Ga₃Sb -> ML-estimated specific resistance: 12.4 μΩ-cm
Ca₈N -> ML-estimated specific resistance: 21.6 μΩ-cm